According to ML-DFT-PBEsol, YHfTa8As2 (P4/mbm, no. 127) has a ΔEf of -0.28 eV per atom.
At the ML-r2SCAN+rVV10 level, Cu3HgSe6 (R3, no. 146) shows a ΔEf of -0.08 eV per atom.